Neural-network predictions (not simulated directly):

ML-r2SCAN+rVV10 with HSE06 band edges run on P-4m2 CdZnTe2(112) [zincblende (110)] on Cmcm MgTi2O5(001) finished: valence-band edge of CdZnTe2 above that of MgTi2O5 = 2.4 eV
ML-r2SCAN+rVV10 with HSE06 band edges run on tetragonal SnF4 (001)/rhombohedral KHoS2 (10-14) heterojunction (remark: 4f levels left out) finished: valence-band edge of SnF4 above that of KHoS2 = -5.3 eV